Every entry in this file is a machine-learned estimate of what the listed functional would return, not a calculated or measured result. Some random noise has been added.

For Co(0001) on baddeleyite-type HfO2(111) with F at 4.1 atoms per nm² between them (remark: not checked against measurements), the work of separation expected from ML-r2SCAN is 1.3 J/m2.
Checked the ML-HSE06 neutral complex binding energy for the P_O substitutional defect adjacent to Te occupying one O site in Y2O3 and got 1.2 eV.
The ML-r2SCAN+rVV10 value of the work of separation after relaxation for a film of Au(111) on YOF(0001) (rhombohedral oxyfluoride structure) with 4.0 Zr atoms per square nanometre at the interface (remark: this method failed a lab check: a work of adhesion's change between two substrates) is 1.10 J/m2.
Our ML-HSE06 estimate of the pair binding energy for the Mo interstitial with the Ti monovacancy as its nearest neighbour in rutile TiO2 (remark: all defects neutral) is 9.9 eV.
Note on the Pb(001)/RuSi(110) (caesium chloride structure) interface with S impurities at 4.2e14 cm⁻² (remark: not checked against measurements): work of separation with ML-r2SCAN is 0.5 J/m2.
Property: binding energy (energy released when two neutral defects form a neutral pair); system: a defect pair in monolayer MoSe2 with Sn occupying one Mo site next to the Ta-on-Mo substitution; ML-HSE06 value: about 0.7 eV.
With ML-r2SCAN+rVV10, the relaxed work of adhesion for the Cu3Au(111)/tetragonal zirconia-type ZrO2(101) interface after the addition of S at an areal density of 7.3 nm^-2 (remark: this method failed a lab check: a work of adhesion's change between two substrates) is about 0.4 J/m2.
Evaluating the relaxed film-substrate work of separation for an interface holding O at a coverage of 0.20 ML between In(101) and Ta2O5(111) (B-type pentoxide structure) (remark: this method failed a lab check: a work of adhesion's change between two substrates) with ML-r2SCAN+rVV10 gives 0.9 J/m2.
The short answer is that the ML-r2SCAN+rVV10 relaxed work of separation (cost per unit area of detaching the film, with the impurity on the more favourable face) for a film of Ru(0001) on rock salt-type SrO(110) with 4.5 atoms/nm² of P at the interface (remark: this method failed a lab check: a work of adhesion's change between two substrates) is 1.9 J/m².
ML-HSE06 predicts the pair binding energy (neutral charge states, negative if unbound) for an interstitial Ti atom as a nearest neighbour of an extra C atom between lattice sites in GaAs (F-43m) to be 2.6 eV.
Within the ML-r2SCAN approximation, the interface segregation energy for Mg on a host lattice site at the plane of contact between Fe and Ge(110) (remark: an idealized interface) takes the value about -1.8 eV.
For a single Ni atom replacing Si directly beside the Ca-on-Si substitution in SiGe, ordered as zinc blende (the real alloy is random), ML-HSE06 gives the complex binding energy (sum of the two neutral formation energies minus that of the neutral pair) as about 0.9 eV.
The ML-r2SCAN prediction for the interfacial dopant segregation energy of the B interstitial located at the Si(110)/TiAl boundary (remark: an idealized interface) is -3.3 eV.
According to ML-r2SCAN, the segregation energy for an interstitial Mo atom at the plane of contact between Mo3Si (A15) and Si(110) (remark: an idealized interface) equals -2.16 eV.
The predicted relaxed work of separation (cost per unit area of detaching the film, with the impurity on the more favourable face) for the Pb(111)/V-ended 211 MAX-type V2AlC(0001) junction incorporating 1/3 ML of S (remark: this method has passed no lab check, and failed one on pairs that react), using ML-r2SCAN+rVV10, is 1.3 J/m².
